## Nb$_2$O$_5$Zr (10$\bar{4}$) surface (P2$_1$/c)
ML-r²SCAN+rVV10 results
γ$_{surf}$: 1.59 J m⁻²

## AsGeO$_5$Tl (100) surface (Pna2$_1$)
ML-r2SCAN results
γ$_{surf}$: 0.54 J m⁻²

## hafnium(10$\bar{1}$0) [P6$_3$/mmc] on a RbTmS$_2$(0001) [R$\bar{3}$m] substrate, fit 2
ML-r²SCAN+rVV10 with HSE06 band edges results
remark: this method failed a lab check; 4f levels left out
E$_c$ − E$_F$ at the interface: 3.00 eV

## BaZr$_x$Ti$_{1-x}$O$_3$ (x = 0.5)/Ba$_{0.5}$Sr$_{0.5}$Hf$_{0.25}$Ti$_{0.75}$O$_3$, coherently strained to (001)-oriented BaSn$_{0.5}$Ti$_{0.5}$O$_3$
an ML model of a dielectric-dependent hybrid+SOC results
remark: this method failed a lab check
valence band offset ΔE$_v$ (positive if lower in the second layer): -0.21 eV

## CoSnTe (P$\bar{1}$)
ML-r²SCAN+rVV10 results
G-modulus: 63 GPa

## Al–Y–Sr–O–N glass (19.7 at.% Al, 16.6 at.% Y, 7.4 at.% Sr, 45 at.% O and 11.3 at.% N)
ML-r2SCAN results
remark: a learned potential made the glass
static relative permittivity: 13.8

## amorphous Zn45Sb26Ga23Nb6 oxide
ML-r²SCAN+rVV10 results
remark: a learned potential made the glass
Young modulus: 99 GPa

## amorphous S18As10Te72
an ML model of a learned potential results
mass per unit volume: 5.27 g/cm3

## Co$_2$Ga$_3$Ni (P4/mmm), neutral nickel vacancy, at the Ni-rich extreme
ML-r2SCAN results
defect formation energy: 0.53 eV

## BaP$_2$ (Fd$\bar{3}$m)
ML-r2SCAN results
mean linear CTE at 300 K: 16.6 ppm/K

## BaInPdZn (R3m)
ML-revTPSS results
E$_{form}$: -0.48 eV/atom

## BLaPt$_3$Ti (P6/mmm)
ML-r2SCAN results
estimated bandgap energy: 0.00 eV

## As$_2$Rb$_2$SrYb (P$\bar{4}$m2)
ML-r²SCAN+rVV10 results
bulk modulus B$_0$: 23.3 GPa

## B$_{12}$Cu$_2$GeV$_5$ (Pm)
ML-r2SCAN results
bare plasma frequency ω$_{pl}$: 2.96 eV

## KClF6 (R-3m)
ML-r2SCAN results
CBM effective mass: 4.2 mₑ

## In$_x$Ga$_{1-x}$P (x = 0.6875)/Al$_x$Ga$_{1-x}$As (x = 0.0625), coherently strained to (001)-oriented GaAs
ML-HSE06+SOC results
remark: this method failed a lab check
valence band offset ΔE$_v$ (positive if lower in the second layer): -0.35 eV

## Ba3ErZr2O9 (Cmmm)
ML-r2SCAN results
remark: 4f levels left out
estimated bandgap energy: 0.00 eV

## nickel monosilicide (001) [Pnma] on a lead titanate (100) [Pm$\bar{3}$m] substrate
ML-r²SCAN+rVV10 with HSE06 band edges results
remark: this method failed a lab check
E$_c$ − E$_F$ at the interface: 0.18 eV

## N$_5$Zr$_6$ (R$\bar{3}$m)
ML-r2SCAN results
G-modulus: 123 GPa

## (Gd,Sm)O$_x$-inserted amorphous SiO$_2$/HfO$_2$ (inserted cations: 50% Gd, 50% Sm)
ML-r2SCAN results
remark: a learned potential made the glass; this method failed a lab check; the HfO2 is largely crystalline
ΔVt: -0.475 V

## Cl$_6$InKSn (P$\bar{3}$1c)
ML-r²SCAN+rVV10 results
hole effective mass: 11.7 mₑ

## Gd24Ga7SbO48 (Cm)
ML-r2SCAN results
bulk modulus B$_0$: 140 GPa

## Tm2Sn2O7 (Fd-3m), (110) surface
ML-r2SCAN results
remark: 4f levels left out
IP: 5.38 eV

## O$_3$RaSr$_2$ (10$\bar{1}$1) surface (P$\bar{3}$m1), from the bulk band edges
ML-r2SCAN results
IP: 3.25 eV